Calculated results with some random noise added

The Sr_Hf-W_Hf complex in monoclinic HfO2 (P21/c) was studied in approximate HSE06, where its binding energy of the complex formed via Sr_Hf(-2) + W_Hf(0) → Sr_Hf–W_Hf(-2) equals 0.64 eV.